Properties predicted by machine learning for real and hypothetical materials

Formula	Space group	Method	WF [eV]
(102)-oriented SnIn₂Hf surface	P4/mmm	ML-r²SCAN	4.13